Estimates from a network trained on simulations for possibly hypothetical materials (not calculations):

B9H11ClCu2O10 [Cmcm] was studied in ML-r2SCAN+rVV10, where its E_f equals -1.3 eV atom⁻¹.
Within ML-HSE06+SOC, the interface of ZnMgS (Zn fraction 0.1875) with Al0.5625Ga0.4375As0.6875P0.3125 on a (001) Al0.8125Ga0.1875P substrate (remark: this method failed a lab check) is found to have a valence-band offset (Zn0.1875Mg0.8125S minus Al0.5625Ga0.4375As0.6875P0.3125) of -2.1 eV.
Within ML-r2SCAN+U, NiFeB2O6 [Immm] is found to have a plasma frequency of 1.3 eV.
Within ML-r2SCAN+rVV10 with HSE06 band edges, Cu3Au (111)/α-silicon nitride-structured Si3N4 (10−10) is found to have a ΦBn of 4.2 eV.
The point defect Se(P) in CuBaSi2P3 [P2_1/m] was studied in ML-HSE06 (remark: further charges may be stable), where its charge-state transition level (+/0) referenced to the VBM equals 1.1 eV.
Within ML-r2SCAN, Rb2LaTa5O15 [P4/mbm] is found to have an average electron effective mass of 0.9 m_e.
BaNi(PO4)2 [C2/m] was studied in ML-r2SCAN+U, where its effective mass of a hole (m*h) equals 3.0 m_e.
Within ML-r2SCAN+rVV10 with HSE06 band edges, body-centered cubic Mo (100)/hexagonal SrTa4O11 (11-20) (remark: this method failed a lab check) is found to have a ΦBn of 1.0 eV.
HgSn2Cd7CaTe11 [P-1] was studied in ML-r2SCAN+rVV10, where its κL (avg., isotopically pure, 300 K, r2SCAN-BTE) equals 0.5 W/(m K).
Al31Se69 glass was studied in ML-r2SCAN (remark: a learned potential made the glass), where its εs equals 9.
(SiO2)0.876(La2O3)0.124 glass was studied in ML-HSE06 (remark: a learned potential made the glass), where its estimated electronic band gap taking tail states into account equals 5.8 eV.
face-centered cubic Pd (100)/tetragonal Ba4As2O (001), fit 3 was studied in ML-r2SCAN+rVV10 with HSE06 band edges (remark: this method failed a lab check), where its ΦBn equals 0.2 eV.
CoNbF6 [Pc] was studied in ML-r2SCAN+U and HSE06, where its static dielectric constant ε0 equals 6.0.
Within ML-r2SCAN+rVV10 with HSE06 band edges, a loellingite FeAs2 (101)/monoclinic Al2O3 (100) junction is found to have a valence-band offset (FeAs2 minus Al2O3) of 3.0 eV.
Within ML-r2SCAN, Y5TlSe4 [I4/m] is found to have a resistivity ρ at 300 K of 38 uOhm cm.
Within ML-r2SCAN+rVV10 with HSE06 band edges, Pb (001)/corundum-structured In2O3 (0001) is found to have a ΦBn of -0.4 eV.